Neural-network predictions (not calculations)

ML-r2SCAN+rVV10 run on P3121 BeF2(10-10) on I4/mcm W2B(101) (remark: this method failed a lab check) finished: work of separation = 1.52 J/m²
ML-r2SCAN+rVV10 run on ScAl3N4(010) [wurtzite (11-20)] covered by K3P(0001) (remark: this method failed a lab check) finished: work of separation = 0.57 J/m²
ML-r2SCAN+rVV10 run on Y5Si3(0001) covered by Yb3Si5(10-10) (remark: this method failed a lab check) finished: work of separation = 2.51 J/m²
ML-r2SCAN+rVV10 run on Pd3B(001) covered by BAs(100) (remark: this method failed a lab check) finished: work of separation = 2.81 J/m²
ML-r2SCAN+rVV10 run on Cu2CdSiTe4(001) covered by FeAl3Si2(001) (remark: this method failed a lab check) finished: work of separation = 1.45 J/m²
ML-r2SCAN+rVV10 run on ScPtSb(100) covered by NaCl(100) (remark: this method failed a lab check) finished: work of separation = 0.49 J/m²
ML-r2SCAN+rVV10 run on Pm-3m LaAlO3(110) on Fm-3m SnTe(110) (remark: this method failed a lab check) finished: work of separation = 0.54 J/m²
ML-r2SCAN+rVV10 run on V3Si(110) covered by Co2Si(001) (remark: this method failed a lab check) finished: work of separation = 5.59 J/m²
ML-r2SCAN+rVV10 run on ScPt3(110) covered by YbSi2(10-11) (remark: this method failed a lab check) finished: work of separation = 4.26 J/m²
ML-r2SCAN+rVV10 run on WSi2(101) covered by TiSb2(110) (remark: this method failed a lab check) finished: work of separation = 2.27 J/m²
ML-r2SCAN+rVV10 run on GeSe(100) covered by AlB2-type YSi2(10-11) (remark: this method failed a lab check) finished: work of separation = 0.59 J/m²
ML-r2SCAN+rVV10 run on Ba3V2O8(0001) covered by BeSe(110) (remark: this method failed a lab check) finished: work of separation = 0.23 J/m²
ML-r2SCAN+rVV10 run on SnTe(111) covered by hexagonal CdS(10-10) (remark: this method failed a lab check) finished: work of separation = 0.44 J/m²
ML-r2SCAN+rVV10 run on Y2Si2O7(010) covered by Lu2O3(110) (remark: this method failed a lab check) finished: work of separation = 2.78 J/m²
ML-r2SCAN+rVV10 run on Si(100) covered by CuMnAs(001), coincidence cell 2 (remark: this method failed a lab check) finished: work of separation = 3.03 J/m²
ML-r2SCAN+rVV10 run on AgCoO2(0001) covered by HoS(100) (remark: this method failed a lab check) finished: work of separation = 2.20 J/m²